Within ML-HSE06+SOC, InP/GaAs0.9375P0.0625 on In0.75Al0.25As0.1875P0.8125(001) (remark: this method failed a lab check) is found to have a conduction band step from InP to GaAs0.9375P0.0625 of 0.0 eV.

the In0.125Al0.875As0.25Sb0.75/InSb0.75As0.25 heterojunction on InAs(001) was studied in ML-HSE06+SOC (remark: this method failed a lab check), where its valence band step from InAs0.25Sb0.75 to In0.125Al0.875As0.25Sb0.75 equals -0.6 eV.

Within ML-HSE06, Nb incorporated on the Zr sublattice (Nb_{Zr}) in Sr7Zr(BO3)6 (#148) (remark: further charges may be stable) is found to have a transition level ε(0/-1) measured from the VBM of 4.2 eV.

Within ML-r²SCAN, the Pd6Sn2S(10-10) surface (#189) is found to have a work function of 4.7 eV.